Formula; Method; Remark; Barrier height ΦBn [eV]
Hf/GaN(000-1) Schottky junction; ML-r²SCAN with HSE06 band edges; this method failed a lab check; 0.33